Surrogate-model predictions

| Formula | Case | Method | Result |
|---|---|---|---|
| 3C-SiC | germanium substituting for silicon neighboring lanthanum substituting for carbon | ML-predicted HSE | binding energy (positive if they attract) (Ge_Si(0) + La_C(+3) → Ge_Si–La_C(+3)) 0.27 eV |
| m-HfO2 | nitrogen substituting for oxygen neighboring rhenium substituting for hafnium | ML-HSE | binding energy (positive if they attract) (N_O(-1) + Re_Hf(+1) → N_O–Re_Hf(0)) 0.75 eV |